compound	symmetry	theory	enthalpy of formation [eV per atom]
NaY₅Hf₂N₆	No. 123	ML-r2SCAN	-1.59
SrHfZrTiAl₈	No. 119	ML-r2SCAN	-0.42
Mn2CrCu5As5O22	P-1	ML-r2SCAN+U	-1.44
Cs2TcBr5Cl	I4mm	ML-r2SCAN+rVV10	-1.43
Zr8Ti12B9C3	P-3	ML-r2SCAN	-0.65
AgNb₁₄O₃₆	No. 71	ML-r2SCAN	-2.78
La₂AgRh₃	No. 225	ML-r2SCAN	-0.53
Ca₃GaAs₃	No. 176	ML-HSEsol	-1.10